All results below come from a machine-learned surrogate that estimates what the named method would give; none is a calculation or measurement. Some random noise has been added.

Evaluating the E_bind (neutral pair from neutral constituents, energy released on pairing) for interstitial Ag next to interstitial B in CuAu-I ordered InGaAs2 (P-4m2, an ordered alloy) with estimated DFT-HSE06 gives 0.8 eV.
Result for a pair made of In-site Al and O-site Cl in cubic In2O3, estimated DFT-HSE06 level, binding energy Eb (neutral pair from neutral constituents, positive means attraction): 0.9 eV.
[estimated DFT-HSE06] The binding energy (positive if they attract) (between neutral defects) for a nearest-neighbor Ti_C–Ti_C pair in cubic diamond (carbon) is about 1.1 eV.
Entry for Zr-site Cd neighboring the O vacancy ($\mathrm{Cd_{Zr}}$–$\mathrm{V_{O}}$) in ordered Hf$_{0.5}$Zr$_{0.5}$O$_2$ (Pc, monoclinic, alloy in an ordered configuration): estimated DFT-HSE06 binding energy (positive if bound) for neutral pair from neutral constituents = 5.8 eV.
The value we adopt for the estimated DFT-HSE06 binding energy (positive if they attract) (between neutral defects) of the barium-carbon pair (Ba_Cu–C_Cu) in cuprite (copper(I) oxide) is 1.36 eV.
The estimated DFT-HSE06 data give the pairing energy (neutral pair from neutral constituents, positive if bound) for a vanadium-for-aluminum substitution next to a bromine-for-oxygen substitution in θ-alumina as -0.1 eV.
According to estimated DFT-HSE06, the E_b for neutral pair from neutral constituents (positive if bound) for the Al–H complex (Al_i–H_Se) in zinc-blende ZnSe equals 2.4 eV.
System: an interstitial B atom neighboring an interstitial B atom (B_i–B_i) in cubic scandium(III) oxide (Ia-3, No. 206); functional: estimated DFT-HSE06; pairing energy (neutral defects, isolated defects minus complex): about 0.74 eV.
When Mo on Al's site next to interstitial Cl in theta-Al2O3 (C2/m) is treated with estimated DFT-HSE06, the complex binding energy (neutral defects, > 0 is attractive) is 2.6 eV.
In this work, the E_bind for neutral defects (isolated defects minus complex) for the Ti_i–Se_S center in zinc-blende ZnS (F-43m, #216) at the estimated DFT-HSE06 level is about 0.8 eV.
The estimated DFT-HSE06 binding energy (positive if they attract) (between neutral defects) for the Ti<sub>i</sub>–Si<sub>O</sub> center in α-quartz germanium(IV) oxide is 2.0 eV.
For C_Sn–Co_i in rutile stannic oxide, the estimated DFT-HSE06 pairing energy for neutral defects (energy cost of separating the pair) is 2.7 eV.
For a system consisting of a vacancy of O next to interstitial Ti in tetragonal SrTiO3 (I4/mcm), the estimated DFT-HSE06 binding energy (positive if they attract) (between neutral defects) is 0.43 eV.
For a Co_Ga-Alᵢ pair in GaP, we find the estimated DFT-HSE06 binding energy (positive if they attract) (between neutral defects) to be 1.5 eV.
Density functional theory with estimated DFT-HSE06 puts the binding energy (neutral pair from neutral constituents, energy released on pairing) for the (Co_Si–P_Si) defect complex in 4H-silicon carbide (P6₃mc) at 3.0 eV.
Estimated DFT-HSE06 binding energy (positive if they attract) (between neutral defects) for an As monovacancy adjacent to a Na interstitial defect (V_As–Na_i) in zincblende GaAs: 1.6 eV.
